Calculated results with some random noise added

- zinc-blende GaAs (F-43m), C on As's site next to a vacancy of As: approximate HSE06 (remark: v_As can rearrange into a lower defect) binding energy (positive if they attract) (C_As(-1) + v_As(+1) → C_As–v_As(0)) 1.04 eV
- alpha-Al2O3, calcium at the aluminum position paired with germanium at the aluminum position: approximate HSE06 (remark: some electrons of Ca_Al–Ge_Al(-3) may be the host's own) binding energy (positive if they attract) (Ca_Al(-1) + Ge_Al(-2) → Ca_Al–Ge_Al(-3)) -0.54 eV
- monoclinic ZrO2, germanium at the zirconium position paired with an interstitial fluorine atom: approximate HSE06 (remark: Ge_Zr–F_i can rearrange into a lower defect; the host may rearrange around F_i(0); F_i can rearrange into a lower defect) binding energy (positive if they attract) (between neutral defects) 0.57 eV
- baddeleyite-type HfO2, lutetium at the hafnium position paired with an oxygen monovacancy: approximate HSE06 binding energy (positive if they attract) (Lu_Hf(-1) + v_O(+1) → Lu_Hf–v_O(0)) 0.38 eV